Estimated by a model fitted to DFT

[ML-HSE06] polar orthorhombic HfO2, Ta-on-Hf substitution directly beside the Cu interstitial: complex binding energy for total charge -2 = 0.81 eV
[ML-estimated HSE06] alpha-Al2O3, N in place of one O atom next to P substituting for Al: complex binding energy with E_F at the conduction band's bottom = -0.94 eV